Estimated by a model fitted to DFT

{"compound": "film of I4̄2d CuGaSe₂(101) on F4̄3m TiNiSn(110)", "method": "ML-estimated r2SCAN+rVV10", "work of separation [J/m²]": 1.86}
{"compound": "film of I4̄2d AgGaTe₂(101) on P6₃/mmc MoTe₂(0001)", "method": "ML-estimated r2SCAN+rVV10", "work of separation [J/m²]": 0.22}
{"compound": "film of Ibam Ti₆Ge₅(110) on Pm3̄m NdCd(111)", "method": "ML-estimated r2SCAN+rVV10", "work of separation [J/m²]": 2.56}
{"compound": "C2/m TaAs2(10-1) on I-4 BPO4(100)", "method": "ML-estimated r2SCAN+rVV10", "remark": "this method failed a lab check: work of separation", "work of separation [J/m²]": 0.21}
{"compound": "film of Pnnm CuSe₂(010) on P3̄m1 Ho₂O₂Se(011̄1)", "method": "ML-estimated r2SCAN+rVV10", "remark": "this method failed a lab check: work of separation", "work of separation [J/m²]": 0.46}
{"compound": "film of Fm3̄m Cu(100) on F4̄3m CdSe(110)", "method": "ML-estimated r2SCAN+rVV10", "remark": "this method failed a lab check: work of separation", "work of separation [J/m²]": 1.35}
{"compound": "film of P4₂/n Zr₃Ge(100) on P4₂/nmc Zn₃P₂(001)", "method": "ML-estimated r2SCAN+rVV10", "remark": "this method failed a lab check: work of separation", "work of separation [J/m²]": 2.78}
{"compound": "film of Fm3̄m ThP(100) on Fm3̄m Co₂MnAl(100)", "method": "ML-estimated r2SCAN+rVV10", "work of separation [J/m²]": 3.05}
{"compound": "film of I4/mcm Ir₃Si(101) on P3̄m1 MgCl₂(0001)", "method": "ML-estimated r2SCAN+rVV10", "remark": "this method failed a lab check: work of separation", "work of separation [J/m²]": 0.28}
{"compound": "film of P4/mmm FePt(001) on P6₃/mmc Ti₂GaC(0001)", "method": "ML-estimated r2SCAN+rVV10", "work of separation [J/m²]": 5.32}
{"compound": "film of P4₂/mnm TaO₂(100) on Im3̄m Li(110)", "method": "ML-estimated r2SCAN+rVV10", "work of separation [J/m²]": 1.38}
{"compound": "Y(0001)–rutile-structured MgF₂(110) interface", "method": "ML-estimated r2SCAN+rVV10", "remark": "this method failed a lab check: a work of adhesion's change between two substrates", "work of separation [J/m²]": 0.96}
{"compound": "film of P3̄1c Ti₃O(0001) on Cmcm Ca₃VN₃(010)", "method": "ML-estimated r2SCAN+rVV10", "remark": "this method failed a lab check: work of separation", "work of separation [J/m²]": 1.92}
{"compound": "film of P4/nmm BaHCl(001) on Pm3̄m Mg₃NF₃(100)", "method": "ML-estimated r2SCAN+rVV10", "work of separation [J/m²]": 0.6}
{"compound": "film of P6/mmm YCu₅(0001) on Fm3̄m GeTe(111)", "method": "ML-estimated r2SCAN+rVV10", "remark": "this method failed a lab check: work of separation", "work of separation [J/m²]": 1.79}
{"compound": "film of Pm3̄m LaPd₃(100) on I4/mcm Ta₂Ni(110)", "method": "ML-estimated r2SCAN+rVV10", "work of separation [J/m²]": 4.47}